Within ML-r²SCAN+rVV10, rhombohedral InSe(0001)/monoclinic ZrO2(11-1) (remark: this method failed a lab check) is found to have a work of separation per unit area of 0.33 J m⁻².

amorphous As12Ge10S61Sb17 was studied in ML-r2SCAN (remark: a learned potential made the glass), where its static relative permittivity εr equals 11.1.

Within ML-r²SCAN+rVV10, monolayer BiOI on HfTe2 is found to have an unrelaxed W_sep of 0.21 J m⁻².

Within ML-r²SCAN+rVV10, MoHgAs2Se2 (P3m1, trigonal) is found to have a mh of 0.99 m_0.

amorphous As10Ge16S54Se12Si8 was studied in ML-HSE06 (remark: a learned potential made the glass), where its predicted band gap (tail states excluded) equals 2.94 eV.

The (130) surface of ZnTi2N (Cmcm, orthorhombic) was studied in ML-r2SCAN, where its workfunction equals 3.78 eV.

Within ML-r2SCAN, Zn6Ni5Ir (Cmmm, orthorhombic) is found to have a plasma energy ħω_p of 4.94 eV.

AsNi3O6 (Pbcm) was studied in ML-r²SCAN+U+rVV10, where its predicted energy band gap equals 0.05 eV.